A fitted model's guesses for real and hypothetical materials.

compound	symmetry	system	theory	remark	result
C15H18Cl2O(001) surface	C2	-	ML-r2SCAN+U	-	surface energy 0.0 J/m²
interface of Ba0.5Sr0.5Sn0.25Ge0.75O3 with NaSbO3 (substrate: NdGaO3(001))	-	-	an ML model of a dielectric-dependent hybrid + SOC	this method failed a lab check	electron barrier from the first layer into the second 0.4 eV
Li5YO4	Pbca	-	ML-r2SCAN0	-	electronic permittivity 2.9
CaTi2O5	Pbam	Cl-for-O substitution (ClO), in the growth that favours it most	ML-r2SCAN with HSE06 band edges	further charges may be stable	formation energy with Fermi level in mid gap 0.2 eV
KBaV3O9	P-6c2	-	ML-r2SCAN	-	static dielectric constant 8
Ho0.7Al0.3O1.29N0.14/GaN interface	-	-	ML-r2SCAN with hybrid band edges	a learned potential made the glass; this method failed a lab check; 4f levels left out	electron barrier 1.6 eV
Ag(111) [Fm-3m] contact to KBr(100) [Fm-3m]	-	-	ML-r2SCAN+rVV10 with HSE06 band edges	this method failed a lab check	electron barrier 2.3 eV
Mg3Ca5Zn2	P4/mbm	-	ML-r2SCAN	-	formation energy -0.1 eV per atom
LiGeSbPtO7	Cmmm	-	ML-r2SCAN	-	bulk modulus 191 GPa
BaGe on Ge(001)	-	-	ML-r2SCAN	-	interface energy 0.3 J/m²
Ni2In/ZnO(10-10) interface	-	-	ML-r2SCAN	-	interface energy 0.7 J/m²
MgCdTeS	C2/c	-	ML-r2SCAN+rVV10	-	formation energy -1.0 eV per atom
SiO2	Cm	P on Si's site	an ML model of the study of a defect (r2SCAN, against HSE06's band edges)	further charges may be stable	defect's formation energy in mid-gap, under the growth that favours it 0.2 eV
Bi2MoO6(11-20) surface	P321	-	ML-r2SCAN	-	surface energy 0.4 J/m²
HfO2(110) [Fm-3m] on top of La2SiO5(10-1) [P21/c]	-	-	ML-r2SCAN+rVV10 with HSE06 band edges	-	valence offset (film less substrate) 0.4 eV
Bi(0001) deposited on MgAl2O4(001) (spinel type)	-	-	ML-r2SCAN+rVV10 with HSE06 band edges	-	electron barrier 3.5 eV